Machine-learning estimates, not calculations

C-terminated Ti3AlC(001)/yttrium(0001) interface; estimated r2SCAN+rVV10 (remark: this method has passed no lab check, and failed one on pairs that react); separation work: 2.61 J m⁻²